A fitted model's guesses (not simulated directly).

ML-r²SCAN run on ScVGa2 [P4/mmm] finished: elastic constant (C66) = 82.7 GPa
ML-r²SCAN run on AcCu6O8Br [Fm-3m] finished: interband ε2 (1 eV) = 5.42
ML-r²SCAN run on HfCo6As3P4 [Cm] finished: elastic constant (C33) = 300 GPa
ML-r²SCAN run on Ca3LaGe9Ir2 [P2/m] finished: interband ε2 (0.5 eV) = 57